However they are worded, all statements below give machine-learned estimates of the named method's results, not calculations or measurements. Some random noise has been added.

When Ta on Si's site next to interstitial O in zinc-blende SiGe (F-43m, an ordered alloy) is treated with surrogate HSE06, the association energy (positive means attraction) for neutral pair from neutral constituents is 1.62 eV.
The capture energy (drop in energy on adding one neutral interstitial to the neutral cluster) that surrogate HSE06 assigns to the vacancy-centred Al4V cluster in diamond-cubic Ge (Fd-3m) after capturing the Ru_i defect is 2.76 eV.
Question: For the Mo_i defect added to a single Te2V defect in Si-I (remark: all defects neutral), what is the stepwise interstitial binding energy in surrogate HSE06? Answer: 2.01 eV.
What does surrogate HSE06 give for the E_bind for neutral defects (positive means attraction) of the Ag-Y pair (Ag_Si–Y_Ge) in zinc blende SiGe (F4̄3m, ordered alloy)? about 2.2 eV.
For reference, the surrogate HSE06 complex binding energy (> 0 is attractive) for neutral pair from neutral constituents for Ga on Ge's site next to Nb on Ge's site in diamond-cubic Ge (Fd-3m) is about 0.59 eV.
